Machine-learning estimates, not calculations

| Formula | Space group | Case | Method | Remark | Result |
|---|---|---|---|---|---|
| 4H-SiC | P63mc | Sb_C-Si_C complex | ML-estimated HSE06 | - | energy lowering upon pairing, Sb_C(+2) + Si_C(+1) → Sb_C–Si_C(+3) 0.09 eV |
| monoclinic HfO2 | - | single Ni interstitial with Ba occupying one Hf site as its nearest neighbour | ML-predicted HSE06 | shallow levels aren't counted | transition level for +1/0 relative to the VBM 1.53 eV |